Estimated by a model fitted to DFT

* Ni(110) grown on Mo(100): ML-r2SCAN+rVV10 W_sep 4.51 J m-2
* HoS(100) grown on TaO2(110): ML-r2SCAN+rVV10 W_sep 1.69 J m-2
* CaI2(0001) grown on BeS(111)B: ML-r2SCAN+rVV10 W_sep 0.19 J m-2
* Pd(111) on BeO(11−20) (wurtzite structure): ML-r2SCAN+rVV10 (remark: this method failed a lab check: a work of adhesion's change between two substrates) W_sep 0.95 J m-2
* Cs(110) grown on LiZnN(110): ML-r2SCAN+rVV10 (remark: this method failed a lab check: work of separation) W_sep 0.44 J m-2
* Pm-3n Mo3Ga(110) on P4/mbm Mo3B2(201): ML-r2SCAN+rVV10 W_sep 4.81 J m-2
* P-6m2 TaN(10-11) on I4/mmm Pt2Si(100): ML-r2SCAN+rVV10 W_sep 3.93 J m-2
* Nd(0001) grown on AlN(11-20): ML-r2SCAN+rVV10 (remark: this method failed a lab check: work of separation) W_sep 1.92 J m-2
* ErMg(111) grown on TmTl(110): ML-r2SCAN+rVV10 W_sep 2.07 J m-2
* RuGa2(001) grown on Te4O9(0001): ML-r2SCAN+rVV10 W_sep 1.1 J m-2
* Pb(001) deposited on N-terminated MoN(11−20): ML-r2SCAN+rVV10 (remark: this method has passed no lab check, and failed one on pairs that react) W_sep 0.67 J m-2
* Fe(110) deposited on IrO2(101): ML-r2SCAN+rVV10 (remark: this method has passed no lab check, and failed one on pairs that react) W_sep 4.08 J m-2
* YMg(100) grown on Mo3B2(100): ML-r2SCAN+rVV10 W_sep 3.38 J m-2
* HfB2(0001) grown on PrCd(111): ML-r2SCAN+rVV10 W_sep 3.77 J m-2
* Al(111) deposited on rutile-type TiO2(100): ML-r2SCAN+rVV10 (remark: this method failed a lab check: a work of adhesion's change between two substrates) W_sep 1.23 J m-2
* BaMoO3(100) grown on orthorhombic CaSnO3(010): ML-r2SCAN+rVV10 (remark: this method failed a lab check: work of separation) W_sep 2.84 J m-2
* LaMg(110) grown on Nb(100): ML-r2SCAN+rVV10 W_sep 2.69 J m-2
* CoSi2(110) grown on Sr2Ge(100): ML-r2SCAN+rVV10 (remark: this method failed a lab check: work of separation) W_sep 1.59 J m-2
* Ba3SnO(100) grown on Bi(0001): ML-r2SCAN+rVV10 W_sep 1.01 J m-2
* C2/m MgV2O6(10-1) on R-3m NaN3(11-20): ML-r2SCAN+rVV10 W_sep 0.55 J m-2
* LaCu2(10-11) grown on LaH2(111): ML-r2SCAN+rVV10 W_sep 1.33 J m-2
* MgAl2O4(110) grown on AlP(110): ML-r2SCAN+rVV10 W_sep 1.65 J m-2
* TiSb2(101) grown on PrBr3(11-20): ML-r2SCAN+rVV10 (remark: this method failed a lab check: work of separation) W_sep 0.38 J m-2
* In(110) grown on MgTe2(100): ML-r2SCAN+rVV10 (remark: this method failed a lab check: work of separation) W_sep 0.56 J m-2